Rough figures, taken from calculations and perturbed at random.

If approximate r²SCAN+rVV10 with HSE06 band edges is used for hexagonal PrBr$_{3}$(10$\bar{1}$0) on a hexagonal WSe$_{2}$(0001) substrate (remark: 4f levels left out), the resulting valence offset (film less substrate) is about -2.78 eV.
According to approximate r2SCAN, the segregation energy (from the interior of In0.25Ga0.75N) for substitutional Sb on the N site at the In$_{0.25}$Ga$_{0.75}$N/GaN(0001) interface (2.85 × 10¹⁴ atoms per square centimeter) equals -0.2 eV.
For the vacancy-Na pair (V$_\text{Zn}$–Na$_\text{Zn}$) in wurtzite OZn (remark: the host may rearrange around Na_Zn–v_Zn(0)), approximate HSE06 gives the metastable transition level below conduction band (0/-1) as about 0.96 eV.
The short answer is that the approximate HSE06 segregation energy (from the interior of Ge) for interstitial copper at the interface of germanium grown on (001)-oriented silicon (1.69 × 10¹⁴ atoms per square centimeter) (remark: another sort of site lies lower) is about -0.36 eV.
For the Y-C pair (Y$_\text{Zr}$–C$_\text{O}$) in ordered Hf$_{0.5}$Zr$_{0.5}$O$_{2}$ (Pc, monoclinic, ordered alloy), the lowest energy found relative to the nearest pair (charge -3, 4.03 Å apart) expected from approximate r2SCAN is -0.5 eV.
The approximate r2SCAN value of the top of the highest hop in which the guest moves for O-vacancy-assisted migration of O-site S in O$_{3}$Y$_{2}$ (Ia$\bar{3}$, cubic, bixbyite, q = 0) (remark: At the highest saddle the closed shell isn't the lowest electronic state) is 2.2 eV.
Approximate HSE06 with spin–orbit coupling predicts the hole barrier from the first layer into the second for the In$_{0.4375}$Al$_{0.5625}$P/Zn$_{0.8125}$Mg$_{0.1875}$Se heterojunction on a (110) Zn$_{0.8125}$Mg$_{0.1875}$Se substrate to be about 0.4 eV.
